Task: estimate the ML-r²SCAN with HSE06 band edges result for the Ge(111)/TaPd3 interface (remark: this method failed a lab check).
Answer: n-SBH 0.6 eV

Q: What does ML-r²SCAN give for HfTa4Nb2PdAu (space group Amm2, No. 38)?
A: The estimated E_gap is 0.0 eV.